A fitted model's guesses for possibly hypothetical materials:

Ir (P63/mmc), dilute Ta solute
functional: ML-r2SCAN+rVV10
heat of solution from its element: -2.23 eV

zirconium (No. 191), isolated Sc impurity
functional: ML-r2SCAN
heat of solution from its element: -0.03 eV